CoRbF₆ (space group P1̄, No. 2), 300 K | ML-r²SCAN+U+rVV10 | c-axis phonon thermal conductivity k_ph 1.05 W/m-K
Ca₄BaTe₅ (space group C2/m, No. 12), 300 K | ML-r²SCAN+rVV10 | c-axis phonon thermal conductivity k_ph 3.8 W/m-K